RbLaHgSe3 [Cmcm], at 300 K / ML-r2SCAN+rVV10 / median phonon group velocity (heat-carrying modes) 1.34 km s⁻¹
Ra2CaCuGa2F14 [C2/c], temp. 300 K / ML-DFT-r2SCAN / median phonon group velocity (heat-carrying modes) 1.96 km s⁻¹
Sr2LaMoO6 [P21/c], at 300 K / ML-DFT-r2SCAN / median phonon group velocity (heat-carrying modes) 2.67 km s⁻¹
SnZnS2 [I-42d], temp. 300 K / ML-DFT-r2SCAN / median phonon group velocity (heat-carrying modes) 1.70 km s⁻¹
SrAl4O7 [Pmn2_1], temp. 300 K / ML-DFT-r2SCAN / median phonon group velocity (heat-carrying modes) 2.21 km s⁻¹
In3Ag3Se4S2 [Pmn2_1], temp. 300 K / ML-r2SCAN+rVV10 / median phonon group velocity (heat-carrying modes) 1.198 km s⁻¹
BaY2MgO5 [Immm], at 300 K / ML-DFT-r2SCAN / median phonon group velocity (heat-carrying modes) 3.10 km s⁻¹
Mg6Al2Ga4Se9S6 [P2_1], temp. 300 K / ML-r2SCAN+rVV10 / median phonon group velocity (heat-carrying modes) 2.22 km s⁻¹
ordered Ho3VCuTe3.5S3.5 [P6_3], temp. 300 K / ML-DFT-r2SCAN / median phonon group velocity (heat-carrying modes) 1.77 km s⁻¹
BaRuTeO6 [P312], at 300 K / ML-DFT-r2SCAN / median phonon group velocity (heat-carrying modes) 2.49 km s⁻¹
Na8SnN4 [Fd-3m], temp. 300 K / ML-DFT-r2SCAN / median phonon group velocity (heat-carrying modes) 3.00 km s⁻¹
La2HfMnZnS7 [P1], at 300 K / ML-DFT-r2SCAN / median phonon group velocity (heat-carrying modes) 2.28 km s⁻¹
Nd2Cu(SO4)2(TeO3)2 [P-1], temp. 300 K / ML-DFT-r2SCAN / median phonon group velocity (heat-carrying modes) 2.28 km s⁻¹
Li4BeSiAg2S6 [R32], temp. 300 K / ML-DFT-r2SCAN / median phonon group velocity (heat-carrying modes) 2.14 km s⁻¹
K3Na3Zr3Ag4Te3S8 [C2/c], temp. 300 K / ML-DFT-r2SCAN / median phonon group velocity (heat-carrying modes) 1.67 km s⁻¹
Sn2GePbS3O3 [P2_1/m], temp. 300 K / ML-r2SCAN+rVV10 / median phonon group velocity (heat-carrying modes) 1.50 km s⁻¹
SiPtTeO6 [P-31c], temp. 300 K / ML-DFT-r2SCAN / median phonon group velocity (heat-carrying modes) 3.36 km s⁻¹
Rb2Ge2S5 [C2/c], at 300 K / ML-r2SCAN+rVV10 / median phonon group velocity (heat-carrying modes) 1.46 km s⁻¹
Tl2InTaS5 [Cc], temp. 300 K / ML-DFT-r2SCAN / median phonon group velocity (heat-carrying modes) 1.27 km s⁻¹
Na2UO2Br4 [P21/c], at 300 K / ML-r2SCAN+rVV10 / median phonon group velocity (heat-carrying modes) 1.28 km s⁻¹
BaGePuO6 [P312], at 300 K / ML-DFT-r2SCAN / median phonon group velocity (heat-carrying modes) 2.39 km s⁻¹
FeSc8V7O32 [P1], temp. 300 K / ML-r2SCAN+U / median phonon group velocity (heat-carrying modes) 3.19 km s⁻¹
RhIr(BO3)2 [R-3], temp. 300 K / ML-DFT-r2SCAN / median phonon group velocity (heat-carrying modes) 3.83 km s⁻¹
Ga3AsSe4 [I-42m], at 300 K / ML-DFT-r2SCAN / median phonon group velocity (heat-carrying modes) 1.75 km s⁻¹
Sr2ScRuCl6 [P2_1/c], temp. 300 K / ML-DFT-r2SCAN / median phonon group velocity (heat-carrying modes) 2.09 km s⁻¹
ordered Si0.125Ge0.875 [P-43m], temp. 300 K / ML-DFT-r2SCAN / median phonon group velocity (heat-carrying modes) 2.79 km s⁻¹
Ba3Gd2Cu2PtO10 [C2/m], at 300 K / ML-DFT-r2SCAN / median phonon group velocity (heat-carrying modes) 2.45 km s⁻¹
La2Zn2SbPO2 [P4mm], at 300 K / ML-DFT-r2SCAN / median phonon group velocity (heat-carrying modes) 2.21 km s⁻¹
BeGeAsP [I2_12_12_1], temp. 300 K / ML-DFT-r2SCAN / median phonon group velocity (heat-carrying modes) 3.24 km s⁻¹
LaSb6Se3S9 [Ima2], temp. 300 K / ML-r2SCAN+rVV10 / median phonon group velocity (heat-carrying modes) 1.55 km s⁻¹
EuCu2Sn2SO8 [Pmm2], temp. 300 K / ML-r2SCAN+U+rVV10 / median phonon group velocity (heat-carrying modes) 2.18 km s⁻¹
Li2YBiS4 [P2/m], temp. 300 K / ML-r2SCAN+rVV10 / median phonon group velocity (heat-carrying modes) 2.32 km s⁻¹